Output of a DFT surrogate for materials that may not exist:

| crystal | space group | method | direction-averaged coefficient of linear thermal expansion (CLTE) at 300 K [ppm/°C] |
|---|---|---|---|
| Ni4Te | P-421c | ML-r2SCAN meta-GGA | 15.1 |